Machine-learning estimates, not calculations

Crystal & Method & Remark & Work of separation [J/m²] \\
\hline
film of trigonal SiTe2 (01-11) on rhombohedral Bi4Se3 (0001) & ML-estimated r2SCAN+rVV10 & - & 0.26 \\
Im-3m Nb(100) on Pm-3m VRh3(111) & ML-estimated r2SCAN+rVV10 & - & 4.66 \\
film of fluorite-type PtIn2 (110) on cubic HoTe (100) & ML-estimated r2SCAN+rVV10 & - & 1.38 \\
film of bcc Ta (111) on rock-salt ThP (100) & ML-estimated r2SCAN+rVV10 & - & 2.75 \\
film of cubic ZrIr3 (111) on cubic YPd3 (111) & ML-estimated r2SCAN+rVV10 & - & 4.38 \\
film of rhombohedral BiI3 (0001) on rhombohedral Sb2Te3 (0001) & ML-estimated r2SCAN+rVV10 & - & 0.26 \\
film of L12 NbIr3 (110) on orthorhombic AlInN2 (110) [wurtzite (10-10)] & ML-estimated r2SCAN+rVV10 & this method failed a lab check: work of separation & 3.36 \\
film of hexagonal Ru (10-10) on hexagonal Mo2GaC (0001) & ML-estimated r2SCAN+rVV10 & - & 6.05 \\
film of 1T-PtTe2 (0001) on trigonal PtS2 (0001) & ML-estimated r2SCAN+rVV10 & this method failed a lab check: work of separation & 0.32 \\
film of TiSi2 (001) (Cmcm) on olivine-type BeAl2O4 (100) & ML-estimated r2SCAN+rVV10 & this method failed a lab check: work of separation & 1.32 \\
Pd (111)/Al2SiO5 (101) (andalusite type) stack & ML-estimated r2SCAN+rVV10 & this method failed a lab check: a work of adhesion's change between two substrates & 0.9 \\
I4/mcm Co2B(110) on C2/m TaSb2(001) & ML-estimated r2SCAN+rVV10 & - & 4.15 \\
film of hexagonal Be (0001) on rhombohedral NaInSe2 (10-14) & ML-estimated r2SCAN+rVV10 & this method failed a lab check: work of separation & 0.52 \\
film of 1T'-MoTe2 (001) on cubic MgAu (100) & ML-estimated r2SCAN+rVV10 & - & 1.06 \\
film of tetragonal Fe2B (101) on hexagonal MnSb (10-10) & ML-estimated r2SCAN+rVV10 & - & 2.43 \\
film of tetragonal TaP (001) on trigonal SrMg2Sb2 (0001) & ML-estimated r2SCAN+rVV10 & this method failed a lab check: work of separation & 2.04 \\